Formula, Space group, Functional, Bulk modulus B [GPa]
Rb10In3AuSe12, No. 12, ML-r2SCAN+rVV10, 17.9